These calculated values have been blurred a little, so none is exact

monoclinic ZrO2 (P21/c), Nb on Zr's site next to Sr on Zr's site
functional: approximate HSE06 hybrid DFT
remark: the host may rearrange around Nb_Zr–Sr_Zr(+2); a lower state of Nb_Zr–Sr_Zr(+2) may be missing; the host may rearrange around Sr_Zr(0)
association energy (Nb_Zr⁺¹ + Sr_Zr⁰ + h⁺ ⇌ (Nb_Zr–Sr_Zr)⁺², positive = bound): 0.74 eV

wurtzite gallium mononitride (P63mc), As–vacancy complex (As_N–v_Ga)
functional: approximate HSE06 hybrid DFT
remark: As_N–v_Ga(0) can rearrange into a lower defect; As_N–v_Ga can rearrange into a lower defect
association energy (As_N⁰ + v_Ga⁰ ⇌ (As_N–v_Ga)⁰, positive = bound): 3.97 eV

wurtzite zinc monoxide, S–vacancy complex (S_O–v_O)
functional: approximate HSE06 hybrid DFT
association energy (S_O⁰ + v_O⁺² ⇌ (S_O–v_O)⁺², positive = bound): 0.31 eV

wurtzite aluminium nitride, Si–vacancy complex (Si_Al–v_N)
functional: approximate HSE06 hybrid DFT
association energy (Si_Al⁺¹ + v_N⁰ ⇌ (Si_Al–v_N)⁺¹, positive = bound): 0.37 eV

beta-trisilicon tetranitride (P63/m), B–Ge complex (B_Si–Ge_Si)
functional: approximate HSE06 hybrid DFT
association energy (B_Si⁻¹ + Ge_Si⁰ ⇌ (B_Si–Ge_Si)⁻¹, positive = bound): 0.01 eV

4H-SiC (P63mc), Be on Si's site next to Mg on Si's site
functional: approximate HSE06 hybrid DFT
association energy (Be_Si⁰ + Mg_Si⁰ ⇌ (Be_Si–Mg_Si)⁰, positive = bound): 0.99 eV

m-hafnium(IV) oxide, Si–vacancy complex (Si_Hf–v_O)
functional: approximate HSE06 hybrid DFT
remark: some electrons of Si_Hf–v_O(-4) may be the host's own; some electrons of Si_Hf(-2) may be the host's own
association energy (Si_Hf⁻² + v_O⁻² ⇌ (Si_Hf–v_O)⁻⁴, positive = bound): 1.5 eV

carbon (C) (Fd-3m), Be-vacancy complex (Be_C–v_C)
functional: approximate HSE06 hybrid DFT
association energy (Be_C⁰ + v_C⁰ ⇌ (Be_C–v_C)⁰, positive = bound): 4.99 eV